Machine-learning estimates, not calculations

{"formula": "ScSb(100)/ZnF2(100) interface", "xc": "surrogate r2SCAN+rVV10", "remark": "this method failed a lab check: work of separation", "work of separation [J/m²]": 0.89}
{"formula": "HfB2(0001)/CoAl(110) interface", "xc": "surrogate r2SCAN+rVV10", "work of separation [J/m²]": 4.7}